ML estimates for known or invented materials (not first-principles results):

We ran ML-r2SCAN+rVV10 on amorphous La62Ta26Hf8Al4 oxide (remark: a learned potential made the glass) and found that its formation energy is -3.59 eV/atom.

When a-Al₀.₇₂Ta₀.₂₁Hf₀.₀₇O₁.₇₄₅ is calculated with ML-r2SCAN+rVV10 (remark: a learned potential made the glass), the formation energy is -3.21 eV/atom.

When a-Zn₀.₆₄Ga₀.₂₂In₀.₁₄O₁.₁₈ is calculated with ML-r2SCAN+rVV10 (remark: a learned potential made the glass), the formation energy is -1.69 eV/atom.

When a-Ta₀.₅₆Al₀.₄₄O₂.₀₆ is calculated with ML-r2SCAN+rVV10 (remark: a learned potential made the glass), the formation energy is -3.09 eV/atom.

When a-Ge₀.₀₄Sb₀.₂₁Se₀.₇₅ is calculated with ML-r2SCAN+rVV10 (remark: a learned potential made the glass), the formation energy is -0.07 eV/atom.

When a-Ge₀.₅₇S₀.₄₃ is calculated with ML-r2SCAN+rVV10 (remark: a learned potential made the glass), the formation energy is -0.10 eV/atom.

We ran ML-r2SCAN+rVV10 on a-Si-N-H (26 at.% N and 18 at.% H, balance Si, 2.491 g/cc) (remark: a learned potential made the glass) and found that its formation energy is -0.33 eV/atom.

We ran ML-r2SCAN+rVV10 on a-Nb₀.₆₇Sc₀.₃₃O₂.₁₇ (remark: a learned potential made the glass) and found that its formation energy is -3.13 eV/atom.

We ran ML-r2SCAN+rVV10 on non-crystalline BiLaBOx (Bi:La:B = 54:34:12) (remark: a learned potential made the glass) and found that its formation energy is -2.28 eV/atom.

We ran ML-r2SCAN+rVV10 on a-Zr₀.₃₃La₀.₃₂Si₀.₂₅B₀.₁O₁.₇₉ (remark: a learned potential made the glass) and found that its formation energy is -3.45 eV/atom.

When a-Si₀.₇₃Hf₀.₁₄Al₀.₁₃O₁.₉₃₅ is calculated with ML-r2SCAN+rVV10 (remark: a learned potential made the glass), the formation energy is -3.07 eV/atom.

We ran ML-r2SCAN+rVV10 on amorphous Si44Al37Cr19 oxide (remark: a learned potential made the glass) and found that its formation energy is -2.90 eV/atom.